Machine-learning estimates for materials that may not exist:

crystal	space group	method	N(EF) [per eV per atom]
Ni3Pd4Ti	Im-3m, no. 229	ML-GGA-PBEsol	1.13